A fitted model's guesses for real and hypothetical materials (not calculations)

ML-r2SCAN gives Eu1 Gd3 Se4 in Pmmm a magnetic energy difference ΔE = E_other − EFM (lowest-energy other order) of -17 meV per magnetic atom.
ML-r2SCAN gives O12 Sc4 Sn3 in P1 a maximum energy harvesting figure of merit of 1.79 GPa.